compound; functional; unrelaxed separation energy per unit area [J/m^2]
Sn (100)/single-layer h-BN junction; ML-r²SCAN+rVV10; 0.30
ZrC (100)/single-layer TiS3 junction; ML-r²SCAN+rVV10; 0.69
Cu3Au (111)/single-layer arsenene junction; ML-r²SCAN+rVV10; 1.07
monolayer MoSe2 on Cu(110); ML-r²SCAN+rVV10; 1.01
Ru (10-10)/single-layer α-In2Se3 (tetrahedral In down) junction; ML-r²SCAN+rVV10; 4.29
TaC (100)/single-layer SnSe junction; ML-r²SCAN+rVV10; 0.85
Sb (0001)/single-layer PtS2 junction; ML-r²SCAN+rVV10; 0.26
RuAl (110)/single-layer GaS junction; ML-r²SCAN+rVV10; 1.20
Ru (10-11)/single-layer HfSe2 junction; ML-r²SCAN+rVV10; 1.45
ZrN (100)/single-layer antimonene junction; ML-r²SCAN+rVV10; 1.41
Pt3Sn (111)/single-layer PtSe2 junction; ML-r²SCAN+rVV10; 1.20
Ru (10-11)/single-layer Sb2Te3 junction; ML-r²SCAN+rVV10; 3.01